Machine-learning estimates, not calculations

{"compound": "4H-SiC", "space_group": "#186", "system": "vacancy-assisted diffusion of substitutional N on C sites, charge state +1", "method": "ML-estimated DFT-r2SCAN", "migration barrier [eV]": 4.03}